Properties predicted by machine learning for known or invented materials (not calculations).

[ML-DFT (r2SCAN)] ZrAgGaS3 [Cmcm, No. 63]: conduction-band effective mass = 0.6 m_0
[ML-r2SCAN+rVV10] YGd2O3BrF2 [P-3m1, No. 164]: conduction-band effective mass = 6 m_0
[ML-DFT (r2SCAN)] RhGaZn6Mg7O16 [Imma, No. 74]: conduction-band effective mass = 0.4 m_0
[ML-r2SCAN+rVV10] CdBaCl4 [I4_1/a, No. 88]: conduction-band effective mass = 0.5 m_0
[ML-DFT (r2SCAN)] Re2RbLiO8 [R-3m, No. 166]: conduction-band effective mass = 7 m_0
[ML-r2SCAN+U+rVV10] FeRb2K4Cl8 [P-1, No. 2]: conduction-band effective mass = 33 m_0
[ML-DFT (r2SCAN)] NaLuSi2O6 [R-3, No. 148]: conduction-band effective mass = 0.5 m_0
[ML-r2SCAN+U] HgBi2F8 [C2/m, No. 12]: conduction-band effective mass = 1.2 m_0
[ML-r2SCAN+rVV10] SnMgN2 [P3m1, No. 156]: conduction-band effective mass = 0.20 m_0
[ML-r2SCAN+rVV10] C11H11FO2 [P-1, No. 2]: conduction-band effective mass = 7 m_0
[ML-DFT (r2SCAN)] V4CuO11 [Cm, No. 8]: conduction-band effective mass = 5 m_0
[ML-DFT (r2SCAN)] ErNaCs2F6 [Ibam, No. 72]: conduction-band effective mass = 0.5 m_0